All results below come from a machine-learned surrogate that estimates what the named method would give; none is a calculation or measurement. Some random noise has been added.

For reference, the ML-predicted r2SCAN interfacial dopant segregation energy for Pt at an interstitial site at the junction of amorphous Y0.9Hf0.1O1.55 and SiGe3(001) (remark: an idealized interface; a learned potential made the glass) is -0.13 eV.
Modelling the Sc interstitial where amorphous Zr0.7La0.3O1.85 meets Si(001) (remark: an idealized interface; a learned potential made the glass) with ML-predicted r2SCAN, one finds that the best-site segregation energy is -3.7 eV.
For the interfacial dopant segregation energy for a single Zn atom replacing Si at the NiGe (MnP type)/Si(111) interface (remark: an idealized interface), the ML-predicted r2SCAN value is -1.72 eV.
Here the interfacial segregation energy (energy at the preferred interface site, taking the semiconductor interior as zero) for one Zn atom in place of a host Ge atom at an interface site in the amorphous Ho0.7Si0.3O1.41N0.16/Ge(001) stack (remark: an idealized interface; a learned potential made the glass) is given by ML-predicted r2SCAN as about 0.2 eV.
